Formula  Symmetry  Theory  Result
F6PbSn  No. 225  ML-DFT-HSE06  ε_inf 2.13
O6Pb2Ti  No. 136  ML-r2SCAN0  ε_inf 5.38
Al11BMg4N20Si4  No. 1  ML-DFT-r2SCAN  ε_inf 4.18
Ba7GdNbTe7O32  P-1  ML-DFT-r2SCAN  ε_inf 3.61
B3K3O9Sc2  No. 109  ML-DFT-HSE06  ε_inf 2.74
BaCa2CdS4  No. 63  ML-DFT-HSE06  ε_inf 4.72
C8H6N2O  No. 14  ML-DFT-HSE06  ε_inf 3.15
BCd3O7P  No. 33  ML-DFT-r2SCAN  ion-clamped dielectric constant (r²SCAN) 3.35
FO4SeTl  No. 12  ML-DFT-r2SCAN  ε_inf 3.20
ErRbS2  No. 166  ML-r2SCAN and r2SCAN+rVV10  ε_inf 4.49
Ba4Gd2Ir2O13  No. 7  ML-DFT-HSE06  ε_inf 5.22
KLi2PTe4  No. 121  ML-r2SCAN and r2SCAN+rVV10  ε_inf 6.38